| Formula | Symmetry | Case | Method | Remark | Result |
|---|---|---|---|---|---|
| La2Cu2O5 | Pna21 | - | ML-r²SCAN+U+rVV10 | - | shear modulus 44.0 GPa |
| LaAg6O8Cl | Fm-3m | - | ML-hybrid DFT (HSE06) | - | estimated electronic band gap 0.00 eV |
| 3R-CuCrO2 (1-102)/trigonal ThCu2P2 (0001) heterojunction | - | - | ML-r²SCAN+rVV10 with HSE06 band edges | - | VBM of CuCrO2 relative to ThCu2P2 -1.08 eV |
| RbGdTe2 | R-3m | V_Te | ML-DD-RSH-CAM | further charges may be stable | (0/1+) charge transition level above the VBM 2.13 eV |
| LuY(BO3)2 | P-1 | - | ML-DFT (r2SCAN) | - | static dielectric constant ε_0 11.0 |
| Rb2TeCl6 | P21/c | (100) surface | ML-r²SCAN+rVV10 | - | γ_surf 0.18 J/m2 |
| AgInSe2 | I-42d | Ni_i | an ML model of the study of a defect (r²SCAN, against HSE06's band edges) | further charges may be stable | formation energy of the defect with the Fermi level at mid-gap, under growth conditions that favour it 1.27 eV |
| ZnBeI4 | Pnma | - | ML-r²SCAN+rVV10 | - | hole mass 1.75 m0 |